These calculated values have been blurred a little, so none is exact.

Next is Si0.5Ge0.5 on Ge(001) with a substitutional As impurity (Ge or Si site) at the interface (1.55×10¹⁴ atoms/cm²) (remark: the alloy is an ordered stand-in), where approximate HSE06 puts the energy of segregation to the interface from within Si0.5Ge0.5 at 0.1 eV.
Estimated conduction band offset Ec(BiOCl) − Ec(Mo0.75W0.25Se2) for a bilayer with BiOCl on top of Mo0.75W0.25Se2 (approximate r²SCAN+rVV10 with HSE06 band edges): about -1.1 eV.
Note that the approximate r2SCAN upper bound on the 3D migration barrier for interstitial cobalt (Co(i)) diffusion in HfSiO4 (I41/amd, #141, zircon-type, q = 0, unpaired electrons: 1) is about 2.4 eV.
For the cadmium-beryllium pair (Cd(Ga)–Be(i)) in GaN, the E_bind (neutral pair from neutral constituents, energy cost of separating the pair) at the approximate HSE06 level of theory is about 4.5 eV.
In the approximate r²SCAN+rVV10 description of the InSb(110)/ZnAl2O4(110) interface, the ideal work of separation (W_sep) is 0.40 J/m2.
Going by approximate r2SCAN, the ΔG_seg (bulk → GB) for Ti alloyed with Cu (T = 450 K) should be -0.5 eV.
In approximate r²SCAN (VASP, unrelaxed, k points: 4), the change in electron barrier height (ΔΦB,n) associated with Ga for Ge in plane 4 (site 4, with 2 Ge and 2 Si as neighbours) at a contact of amorphous Ti0.50(Si,Ge)0.50 on Si0.5Ge0.5, sample 1 is 0.95 eV.
For the conduction band offset Ec(Al0.375Ga0.625As) − Ec(Hg0.0625Zn0.9375S0.4375Se0.5625) of Hg0.0625Zn0.9375S0.4375Se0.5625/Al0.375Ga0.625As on Ge(110) (remark: this method failed a lab check: barrier for electrons), approximate HSE06 + spin-orbit coupling yields 0.70 eV.
Note on Cu migration by the interstitial mechanism in GeO2 (P42/mnm, rutile, charge +2, unpaired electrons: 1): Em along [0 0 1] with approximate HSE06 is about 0.8 eV.
In the case of a Σ17(530) grain boundary in Mo with C in hole 2, the average segregation energy per defect from approximate r2SCAN is -2.2 eV.
Within approximate r²SCAN+rVV10, the energy per unit area to separate the interface into unrelaxed slabs for the Au(100)/single-layer ZrS2 junction comes to about 0.03 J/m2.
In the approximate r²SCAN+rVV10 with HSE06 band edges description of a bilayer with MoSi2N4 on top of BiTeI, the conduction band offset Ec(MoSi2N4) − Ec(BiTeI) is 1.9 eV.
The approximate HSE06 functional places the E_bind (neutral pair from neutral constituents, energy cost of separating the pair) for the germanium-hafnium pair (Ge(Y)–Hf(Y)) in C-type Y2O3 at 2.39 eV.
The approximate r2SCAN energy of segregation to the interface from within GaAs for magnesium sitting on gallium or indium sites where the In0.5Ga0.5P layer meets the underlying GaAs(001) (0.78×10¹⁴ atoms/cm²) is about -0.09 eV.
For B on Ge's site next to B on Ge's site in zinc-blende SiGe (F-43m, an ordered alloy), approximate HSE06 gives the E_bind (p-type limit, EF = Ev, energy cost of separating the pair) as 0.21 eV.
With the approximate r2SCAN functional, the (0/1−) defect level above the top of the valence band for Al on C's site next to O on C's site in C (Fd-3m) works out to 2.56 eV.
In this work, the metastable (0/1−) defect level above the top of the valence band for the carbon-yttrium pair (C(O)–Y(Hf)) in monoclinic HfO2 at the approximate r2SCAN level is 2.99 eV.
